Learned estimates of DFT results

Q: What does ML-r2SCAN meta-GGA give for Sn3B4C32 [P2/m, monoclinic]?
A: The predicted band gap is 0.00 eV.

Task: estimate the ML-r2SCAN meta-GGA result for Ta2BIr [P42/mmc, tetragonal].
Answer: predicted band gap 0.00 eV

Task: estimate the ML-r²SCAN+rVV10 result for NaDyO2 [Pnma, orthorhombic] (remark: 4f levels left out).
Answer: predicted band gap 4.52 eV

Q: What does ML-r2SCAN meta-GGA give for H5Ge [Cmmm, orthorhombic]?
A: The predicted band gap is 1.49 eV.

Task: estimate the ML-r²SCAN+U+rVV10 result for W6PCl17 [C2].
Answer: predicted band gap 1.43 eV

Task: estimate the ML-r²SCAN+U result for Bi16V7TiO48 [C2/m, monoclinic].
Answer: predicted band gap 0.00 eV

Q: What does ML-r²SCAN+U give for BiTiNbO6 [Pna21, orthorhombic]?
A: The predicted band gap is 2.88 eV.

Task: estimate the ML-r2SCAN meta-GGA result for BiPaZrO6 [P-31c].
Answer: predicted band gap 2.79 eV